At the ML-r2SCAN level, CuCo5Pt4 (C2/m, #12) shows a modulus of rigidity of 89 GPa.
At the ML-r2SCAN level, Ni2Ge on diamond(111) shows an energy per unit interface area of 3.43 J m⁻².
At the ML-r2SCAN level, Ca4Ti11Cu2O27 (P1, #1) shows a modulus of rigidity of 47.3 GPa.
According to ML-r2SCAN+rVV10 with HSE06 band edges, Pnma GeS(001) on F-43m SiGe(110) has a valence band step from SiGe to GeS of -0.57 eV.